Compound & Space group & System & Functional & Remark & Result \\
\hline
ordered Mg₀.₂₅Zn₀.₇₅S & P4̄3m & - & ML-r²SCAN shifted to the HSE06 gap & - & direct absorption at 589 nm 0 per μm \\
In₀.₁₈₇₅Al₀.₈₁₂₅As/In₀.₃₁₂₅Al₀.₁₂₅Ga₀.₅₆₂₅Sb, coherently strained to (001)-oriented Si₀.₁₈₇₅Ge₀.₈₁₂₅ & - & - & ML-HSE06 + spin-orbit coupling & - & estimated second layer's gap 0.42 eV \\
AlWOxNy glass (Al:W = 71:29, O:N = 84:16) & - & - & ML-r²SCAN with HSE06's shift & a learned potential made the glass; this method failed a lab check & refractive index at 633 nm 1.89 \\
Ag₃GaN₁₃Sc₃Si₆ & C2/m & - & ML-r²SCAN shifted to the HSE06 gap & - & direct absorption at 589 nm 0 per μm \\
CuGaSi₂ & P2₁/m & - & ML-r²SCAN & - & daylight through a 10 nm film 15 % \\
Br₄CsPdTl & Pmmm & - & ML-r²SCAN+rVV10 & - & electron mass (along c) 1.0 m_e \\
Ag₂CdO₃SnTe & Cm & - & ML-r²SCAN+rVV10 & - & Poisson ratio 0.41 \\
CuIn₄Rh₃Y₂ & P4̄m2 & - & ML-r²SCAN & - & sunlight absorbed by an opaque piece 36 % \\
MnO₈Te₂ & P1̄ & 300 K & ML-r²SCAN+U+rVV10 & - & isochoric heat capacity 2.5 MJ/(m³ K) \\
Mg₂Nb₃Se₇Si₃Zn₂ & P1̄ & - & ML-r²SCAN+rVV10 & - & Young's modulus 100 GPa \\
Hf₃Mn₃Zr₂ & P6₃/mcm & - & ML-r²SCAN & - & formation energy with spin-orbit coupling 0.0 eV/atom \\
Ba₂MnO₄ & P2₁/c & - & ML-r²SCAN+U & - & distance to the next valence band of its spin 0.00 eV \\